Machine-learning estimates, not calculations

When hafnium disilicide (010) [Cmcm]/Nb₅B₆ (010) [Cmmm] is calculated with ML-r2SCAN+rVV10, the work of separation is 4.45 J/m².
When HfRu (110) [Pm3̄m]/SrHg (111) [Pm3̄m] is calculated with ML-r2SCAN+rVV10, the work of separation is 2.04 J/m².
We ran ML-r2SCAN+rVV10 on molybdenum dioxide (100) [P2₁/c]/NbAu₂ (101̄1) [P6/mmm] and found that its work of separation is 2.38 J/m².
We ran ML-r2SCAN+rVV10 on I4/mcm CoSn2(100) on Pm-3m ThTe(110) and found that its work of separation is 1.68 J/m².
We ran ML-r2SCAN+rVV10 on Ni₃Sn₄ (100) [C2/m]/Ta₂AlC (0001) [P6₃/mmc] and found that its work of separation is 3.91 J/m².
When scandium diboride (112̄0) [P6/mmm]/SrMg₂As₂ (101̄1) [P3̄m1] is calculated with ML-r2SCAN+rVV10 (remark: this method failed a lab check: work of separation), the work of separation is 1.41 J/m².
We ran ML-r2SCAN+rVV10 on Fm-3m Co2MnSn(111) on Pm-3n Mo3Ga(111) and found that its work of separation is 5.28 J/m².
When sodium (100) [Im3̄m]/zirconium trialuminide (001) [I4/mmm] is calculated with ML-r2SCAN+rVV10, the work of separation is 1.06 J/m².
We ran ML-r2SCAN+rVV10 on Pt₃Ge (112) [I4/mcm]/indium antimonide (110) [F4̄3m] (remark: this method failed a lab check: work of separation) and found that its work of separation is 1.83 J/m².
We ran ML-r2SCAN+rVV10 on LaRu₂ (111) [Fd3̄m]/HoRh (111) [Pm3̄m] and found that its work of separation is 3.09 J/m².
We ran ML-r2SCAN+rVV10 on AlGaN₂ (100) [Pmc2₁] [wurtzite (11-20)]/bismuth vanadate (010) [Pbcn] and found that its work of separation is 2.23 J/m².
We ran ML-r2SCAN+rVV10 on arsenic (0001) [R3̄m]/Pd₃Sn (111) [Pm3̄m] and found that its work of separation is 1.35 J/m².
When Mg₄Ta₂O₉ (0001) [P3̄c1]/selenium (101̄0) [P3₁21] is calculated with ML-r2SCAN+rVV10, the work of separation is 0.6 J/m².
When tantalum ditelluride (201̄) [C2/m]/molybdenum (110) [Im3̄m] is calculated with ML-r2SCAN+rVV10, the work of separation is 1.89 J/m².
We ran ML-r2SCAN+rVV10 on diyttrium carbide (101̄4) [R3̄m]/molybdenum (110) [Im3̄m] and found that its work of separation is 2.86 J/m².
When Fe(110) on CaMoO4(112) (scheelite structure) is calculated with ML-r2SCAN+rVV10 (remark: this method failed a lab check: a work of adhesion's change between two substrates), the work of separation is 1.06 J/m².
When iridium oxide (110) [P4₂/mnm]/YbIn (111) [Pm3̄m] is calculated with ML-r2SCAN+rVV10, the work of separation is 3.34 J/m².
We ran ML-r2SCAN+rVV10 on Pnma YCuS2(100) on P4/nmm NdOBr(001) and found that its work of separation is 0.35 J/m².
We ran ML-r2SCAN+rVV10 on Pm-3m TaIr3(111) on Fm-3m HfC(100) and found that its work of separation is 3.24 J/m².
We ran ML-r2SCAN+rVV10 on Pnma SrRuO3(010) on Pm-3m TiTc(100) and found that its work of separation is 5.26 J/m².
When Hf₅Te₄ (110) [I4/m]/Sc₅Si₃ (101̄0) [P6₃/mcm] is calculated with ML-r2SCAN+rVV10, the work of separation is 1.73 J/m².
When BaMg₂Sb₂ (101̄1) [P3̄m1]/SrMg₂N₂ (0001) [P3̄m1] is calculated with ML-r2SCAN+rVV10, the work of separation is 0.75 J/m².
We ran ML-r2SCAN+rVV10 on C2/m MgV2O6(001) on Fddd RuGa2(001) and found that its work of separation is 1.31 J/m².
We ran ML-r2SCAN+rVV10 on MgPd (110) [Pm3̄m]/copper germanide (001) [Pmmn] and found that its work of separation is 2.19 J/m².
When R-3m Bi(01-12) on P63/mmc Nb4AlC3(0001) is calculated with ML-r2SCAN+rVV10, the work of separation is 2.94 J/m².
When OsAl₂ (101) [I4/mmm]/potassium oxide (110) [Fm3̄m] is calculated with ML-r2SCAN+rVV10, the work of separation is 2.12 J/m².
When P6/mmm BaAg5(10-10) on P63/mmc Mg(10-11) is calculated with ML-r2SCAN+rVV10, the work of separation is 1.7 J/m².
We ran ML-r2SCAN+rVV10 on rhenium (101̄1) [P6₃/mmc]/dihafnium silicide (101) [I4/mcm] and found that its work of separation is 5.22 J/m².
We ran ML-r2SCAN+rVV10 on R3m BaTiO3(11-20) on Fddd Ag2SO4(011) and found that its work of separation is 1.33 J/m².
When NbIr (101) [P4/mmm]/terbium (101̄1) [P6₃/mmc] is calculated with ML-r2SCAN+rVV10, the work of separation is 3.33 J/m².
When bismuth indate (010) [Pna2₁]/lanthanum yttrium oxide (100) [Pnma] is calculated with ML-r2SCAN+rVV10, the work of separation is 2.27 J/m².
We ran ML-r2SCAN+rVV10 on molybdenum dioxide (010) [P2₁/c]/tantalum carbide (100) [Fm3̄m] and found that its work of separation is 1.33 J/m².